Rough figures, taken from calculations and perturbed at random.

Question: For Se in place of As or P at the interface of In0.5Ga0.5P on GaAs(001) (1.56×10¹⁴ per cm²), what is the E_seg (relative to bulk In0.5Ga0.5P) in approximate HSE06? Answer: -0.02 eV.
In approximate HSE06, the migration energy (E_m) for three-dimensional transport associated with interstitial Au (Au(i)) diffusion in zinc telluride (1- charge state) is 0.5 eV.
Property: binding energy of the complex (neutral defects, positive means attraction); system: K on Sn's site next to Y on Sn's site in alpha-SnO (P4/nmm); approximate HSE06 value: 0.57 eV.
Applied to interstitial Hf (Hf(i)) diffusion in germanium dioxide (P3121, α-quartz, 2+ charge state) (remark: The program warned of excitonic_instability at the lowest form or on the highest hop, so an electronic state may not be the lowest; At the highest saddle the closed shell isn't the lowest electronic state), approximate r2SCAN gives the upper limit on E_mig for 3D diffusion as 3.03 eV.
If approximate PBE0 is used for N on O's site next to N on O's site in HfSiO4 (I41/amd), the resulting E(0/2-) - E_VBM is about 3.88 eV.
The table lists the approximate HSE06+SOC conduction-band edge of AlSb above that of GaAs0.1875Sb0.8125 for the interface of GaSb0.8125As0.1875 with AlSb on a (001) InAs substrate as about 0.7 eV.
Turning to Al alloyed with B (T = 600 K), the approximate r2SCAN grain boundary segregation free energy amounts to -0.8 eV.
As for the Zr-H pair (Zr(Al)–H(i)) in aluminum nitride, the binding energy of the complex ((Zr(Al)–H(i))^× formed from Zr(Al)^• + H(i)′, positive means attraction) with approximate HSE06 comes out at about 1.33 eV.
[approximate r2SCAN] The E_seg (relative to bulk GaAs) for the Zn-for-Al or Zn-for-Ga substitution at the heterointerface of Al0.5Ga0.5As on (001)-oriented GaAs (1.56×10¹⁴ per cm²) is about 0.1 eV.
In approximate r²SCAN+rVV10 with HSE06 band edges, the conduction-band edge of BaWO4 above that of TiO2 associated with I41/a BaWO4(101) on P42/mnm TiO2(101) is about 1.60 eV.
With exchange and correlation described by approximate r²SCAN+rVV10 with HSE06 band edges, the conduction-band edge of BiBrTe above that of MoS2 for BiBrTe on MoS2 is -0.55 eV.
Property: segregation energy ΔE_seg vs. bulk; system: wide sample 2 of the Si0.5Ge0.5/amorphous Ti0.50(Si,Ge)0.50 interface with As in place of Si at site 1 of layer 5 (surrounded by 1 Ge and 3 Si); approximate r²SCAN (VASP, relaxed) value: -0.51 eV.
Note that the approximate r²SCAN+rVV10 with HSE06 band edges conduction-band edge of MoSeS above that of WSeTe for a vertical MoSeS/WSeTe heterostructure of monolayers is about -0.7 eV.
For C in place of Ge or Si at the interface of Ge on Si(110) (1.59×10¹⁴ per cm²), approximate r2SCAN gives the dopant segregation energy (interface minus Ge bulk) as -0.23 eV.
Applied to the In-H pair (In(Zn)–H(i)) in zinc selenide, approximate HSE06 gives the metastable E_CBM - E(2+/+) as about 0.64 eV.
The binding energy of the complex ((Al(Si)–Ge(Si))^× formed from Al(Si)^× + Ge(Si)^×, positive means attraction) for the Al-Ge pair (Al(Si)–Ge(Si)) in beta-silicon nitride, according to approximate HSE06, is -0.12 eV.
Entry for interstitial Li (Li(i)) diffusion in ordered Si0.5Ge0.5 (F-43m, ordered zinc-blende, 1+ charge state): approximate HSE06 migration energy (E_m) for three-dimensional transport = about 0.21 eV.
